Estimates, from a fitted model

For each compound: ML-estimated band gap energy [electronvolts]; ML-estimated melting temperature T_m [K]; ML-estimated modulus of compression [GPa]; ML-estimated Debye temperature [K]
ScB4Mo | 0.41, 2600, 243, 950
Pr20W12Br4O63 | 3.47, 1900, 118, 349
YbMg1.4Zn0.6Bi2 | 0.16, 1100, 39.4, 179
As0.8P0.2 | 0.36, 810, 35.6, 242
InAg4S3 | 1.20, 1100, 52, 168
BaSrGeSe4 | 2.46, 1400, 29.8, 191
La2PCoS6 | 1.59, 1500, 59, 282
Cs0.1Rb0.9F | 9.92, 1000, 27.7, 218
Tl3Nb2CsSe12 | 1.28, 890, 20.1, 146
Cu0.58Cd0.42I | 2.77, 780, 24.6, 135
MoS0.55Se1.45 (P63/mmc) | 1.63, 1500, 51, 271
In2Tl2GeSe6 | 1.88, 890, 23.3, 154
Rb2Ge2S5 | 3.03, 830, 15.9, 183
HfTe0.1S1.9 | 1.47, 1700, 38.5, 230
Zn3ErP3 | 0.86, 1500, 76, 357
Mo0.17W0.83S2 | 2.09, 1600, 57, 270
Ba2Te2BrF11 | 5.24, 800, 30.5, 214
Cd3As1.2P0.8 | 0.18, 1000, 59, 197
TlCeSe4 | 1.21, 1100, 33.7, 177
Ba4Sb3S8F0.3Cl0.7 | 2.12, 1200, 32.3, 212
AgSc2CsSe4 | 1.40, 1400, 49.1, 218
Be3PrP3 | 0.45, 1800, 90, 501
Sr2P2TeO9 | 4.45, 1400, 67, 369
Fe3ErB4Se12 | 1.09, 1200, 52, 243